| formula | space group | case | theory | remark | result |
|---|---|---|---|---|---|
| Sn<sub>5</sub>CO<sub>4</sub> | P-6m2 | - | ML-DFT-r2SCAN | - | G 19.8 GPa |
| Na2Ti5Mo3O20 | Pnc2 | - | ML-r²SCANh | - | formation energy from the elements -2.73 eV atom⁻¹ |
| NbAgPd4Rh3 | Ima2 | - | ML-DFT-r2SCAN | - | intrinsic resistivity at 300 K 27.4 micro-ohm cm |
| CoLu in contact with a-HfO<sub>2</sub> | - | - | ML-DFT-r2SCAN | a learned potential made the glass | unrelaxed work of separation 3.38 J/m^2 |
| InCo<sub>2</sub>Bi<sub>3</sub>O<sub>8</sub> | Fd-3m | - | ML-r²SCAN+U, with HSE06's ε∞ | - | low-frequency dielectric constant 27.8 |
| Ho<sub>2</sub>Ge<sub>3</sub>As<sub>2</sub>O<sub>12</sub>(010) | P-1 | - | an ML model of the study of adsorption in HSE06 (starting from r²SCAN+rVV10's structures) | - | E<sub>ads</sub> of CO (HSE06) -0.23 eV |
| Na6MgO4 | P42/nmc | - | ML-DFT-r2SCAN | - | formation energy from the elements -1.63 eV atom⁻¹ |
| CaCrAl11 | C2/m | Al migration by the vacancy mechanism, path: the easiest | ML-r²SCAN on a learned potential's paths | - | migration energy barrier 0.52 eV |